Learned estimates of DFT results for real and hypothetical materials (not simulated directly):

At the ML-DFT-r2SCAN level, α-Ga2O3(0001) contacted by Yb shows a specific interfacial energy of -6.57 J m-2.

According to ML-DFT-r2SCAN, Ti3SiC2 on diamond(111) has a specific interfacial energy of 0.71 J m-2.

According to ML-DFT-r2SCAN, F-terminated diamond(001) contacted by TiC has a specific interfacial energy of -2.63 J m-2.

At the ML-DFT-r2SCAN level, Ge(111) contacted by LaIr2 shows a specific interfacial energy of 0.05 J m-2.

According to ML-DFT-r2SCAN, Ru2Si on CdSe(0001) has a specific interfacial energy of 1.25 J m-2.

According to ML-DFT-r2SCAN, ZnTe(001) contacted by Ti2Pd has a specific interfacial energy of 0.54 J m-2.

At the ML-DFT-r2SCAN level, 4H-SiC(0001) contacted by LaC2 shows a specific interfacial energy of 1.75 J m-2.

According to ML-DFT-r2SCAN, CdSe(0001) contacted by Ta3B4 has a specific interfacial energy of 1.39 J m-2.

At the ML-DFT-r2SCAN level, 3C-SiC(001) contacted by YAu shows a specific interfacial energy of 1.61 J m-2.

At the ML-DFT-r2SCAN level, SiGe(110) contacted by Ni3Si shows a specific interfacial energy of 0.89 J m-2.

According to ML-DFT-r2SCAN, Si(111) contacted by Ta2Ni has a specific interfacial energy of 0.09 J m-2.

At the ML-DFT-r2SCAN level, ZrRu on CdSe(000-1) shows a specific interfacial energy of 0.20 J m-2.

According to ML-DFT-r2SCAN, β-Ga2O3(100) contacted by ZrNi2Si2 has a specific interfacial energy of -0.46 J m-2.

At the ML-DFT-r2SCAN level, SiGe(001) contacted by ZrRh3 shows a specific interfacial energy of -0.67 J m-2.

According to ML-DFT-r2SCAN, diamond(001) contacted by ReSi has a specific interfacial energy of 4.04 J m-2.

At the ML-DFT-r2SCAN level, Cd2SeTe(110) contacted by AuGa shows a specific interfacial energy of 0.53 J m-2.